cubic As15CIn16 in I-43m, #217 by ML-r²SCAN => plasma frequency ω_p 1.6 eV
cubic Cl16P7Zn6 in Fm-3m, #225, point defect V_{Cl} (q = 0), Cl-rich chemical potentials by ML-r²SCAN => energy of formation 2.1 eV
tetragonal Be12Y in I4/mmm, #139, interchange of one Be atom and one Y atom, charge: 0 by ML-r²SCAN => formation energy of a pair of neighbouring anti-site defects 5.2 eV
triclinic Ag2AlF7Sr in P-1, #2 by ML-r²SCAN+U => hole effective mass m_p* 18 m_e